Rough figures, taken from calculations and perturbed at random.

For the vacancy–solute binding energy (positive values indicate attraction) for vacancy-assisted diffusion of substitutional Ga on W sites in bcc W (Im-3m), the approximate r2SCAN meta-GGA value is 0.46 eV.
Our approximate HSE06 hybrid DFT estimate of the association energy (isolated defects minus complex) for EF at the VBM for the H–H complex (H_{i}–H_{i}) in BN (F-43m) is -0.2 eV.
For vacancy-assisted diffusion of substitutional Co on Ti sites in C54 TiSi2 (Fddd) (remark: The search reached its limit of time before it had tried every likely hop, so a lower path is likelier than usual), the upper bound to the energy barrier for migration in three dimensions expected from approximate r2SCAN meta-GGA is about 4.30 eV.
The approximate r2SCAN+rVV10 with HSE06 band edges data give the n-type Schottky barrier height for a hafnium (0001)/gallium phosphide (110) Schottky contact (remark: this method failed a lab check: a barrier's change between two metals on one substrate) as 1.10 eV.
At the approximate r2SCAN+rVV10 with HSE06 band edges level, the n-type Schottky barrier height for a niobium monoboride (111)/hexagonal silicon nitride (10-10) Schottky contact (remark: this method failed a lab check: a barrier's change between two metals on one substrate) is about 2.8 eV.
For a system consisting of the N–vacancy complex (N_{O}–V_{O}) in HfO2 (Pca2_1) (remark: a level of N_O–v_O may be missing), the approximate HSE06 hybrid DFT metastable (2-/3-) thermodynamic transition level below the conduction band edge is 0.58 eV.
Approximate PBE0 | C on B's site next to a vacancy of N in h-BN (P63/mmc) (remark: C_B–v_N can rearrange into a lower defect) | (2+/1+) thermodynamic transition level above the valence band edge | about 1.7 eV
Going by approximate r2SCAN meta-GGA, the E(Si site, 6th atomic layer of Si) − E(main interface site) for Si0.5Ge0.5 on (111) Si with Al substitution for either Ge or Si at the interface (1.95×10¹⁴ per cm²) (remark: the alloy is an ordered stand-in) should be about 0.3 eV.
Property: n-type Schottky barrier height; system: Ga2AsSb (001) with a Ni2In overlayer (remark: this method failed its lab check); approximate r2SCAN with HSE06 band edges value: 0.29 eV.
The entry for the In0.5625Ga0.4375P0.9375Sb0.0625–ZnS1−xSex (x = 0.625) heterointerface on a (110) GaAs substrate records the approximate HSE06+SOC valence band offset of In0.5625Ga0.4375P0.9375Sb0.0625 with respect to ZnS0.375Se0.625 as about 1.00 eV.
Question: For the Si0.5Ge0.5/amorphous Ti0.33(Si,Ge)0.67 interface (sample 4) with In in place of Si at site 1 of layer 3 (neighboring atoms: 3 Ge and 1 Si), what is the change in electron barrier height (ΔΦB,n) in approximate r2SCAN (Ansatz, on VASP's structure, spin orbit: False)? Answer: about 0.2 eV.
The approximate HSE06+SOC conduction band offset of In0.3125Al0.25Ga0.4375As0.4375Sb0.5625 with respect to GaAs0.1875Sb0.8125 for the GaAs1−xSbx (x = 0.8125)–In0.3125Al0.25Ga0.4375As0.4375Sb0.5625 heterointerface on a (001) InAs substrate is 0.17 eV.
For the association energy (isolated defects minus complex) for N_{O}¹⁻ + V_{O}²⁺ -> (N_{O}-V_{O})¹⁺ of the N–vacancy complex (N_{O}–V_{O}) in β-Ga2O3 (C2/m), approximate HSE06 hybrid DFT yields about 1.3 eV.
The value we adopt for the approximate PBE0 (1+/0) thermodynamic transition level above the valence band edge of the Sr–vacancy complex (Sr_{La}–V_{O}) in rhombohedral perovskite LaAlO3 is about 4.12 eV.
We consider Ti on Hf's site in HfZrO4 (Pc, an ordered alloy), for which the approximate PBE0 (0/1-) thermodynamic transition level above the valence band edge is about 3.48 eV.
